ML-r2SCAN+rVV10 with HSE06 band edges predicts that the TiN(110)/monolayer GeS contact (remark: this method failed a lab check) has a φBn of 1.2 eV.
ML-r²SCAN predicts that Co₅IrAl₆ (space group #65) has an E_form of -0.6 eV atom⁻¹.
ML-r2SCAN+rVV10 gives Fm-3m LiF(100) on I4/mmm Cs2HgO2(001) (remark: this method failed a lab check) an ideal work of separation (W_sep) of 0.2 J/m².
ML-r2SCAN with HSE06 band edges predicts that the interface between YGe and AlP(001) (remark: this method failed a lab check) has a φBn of 0.3 eV.
ML-r²SCAN predicts that Y2MgHf3N3 (space group Cmcm) has a B0 of 135 GPa.
ML-r2SCAN+rVV10 gives amorphous Hf59Si28Zr13 oxide (remark: a learned potential made the glass) a Young modulus of 118 GPa.
ML-r2SCAN and r2SCAN+rVV10 predicts that CdAl₂O₄ (space group #82) has an ε(0) of 7.
ML-r2SCAN+rVV10 with HSE06 band edges gives a bismuth-on-sulfur antisite in Bi₂S₃ (space group #12) (remark: further charges may be stable) a (0/+) level relative to the valence band maximum of 1.2 eV.
ML-HSE06 with spin-orbit coupling where it matters, averaged at 300 K, over all directions gives LiB₂PN₄ (space group #59) a direction-averaged hole mass from HSE06 of 1.0 m0.
ML-r²SCAN gives CaSb₂Zn₂ (space group #11) a plasma frequency of 1.4 eV.
ML-r2SCAN+U predicts that Na₃Fe(SeO₄)₃ (space group #148) has a shear modulus G of 22 GPa.
ML-r2SCAN+rVV10 with HSE06 band edges gives the PdTe₂/monolayer HfSe₂ contact (remark: this method failed a lab check) a φBn of 0.3 eV.
ML-r2SCAN+rVV10 predicts that CuMn₃Te₆ (space group #156) has a predicted energy gap of 0.0 eV.
ML-r²SCAN predicts that Sn₅O₃ (space group #189) has an E_form of -0.9 eV atom⁻¹.
ML-r2SCAN+rVV10 predicts that CrNbSe4 (space group P3m1) (remark: without LO-TO splitting) has a maximum zone-center phonon frequency (no LO-TO splitting) of 320 cm-1.
ML-r2SCAN+rVV10 predicts that As and Sb on each other's sites in AsSbSe3 (space group Pnma) (charge: 0) has an energy cost of swapping two nearby atoms of 0.1 eV.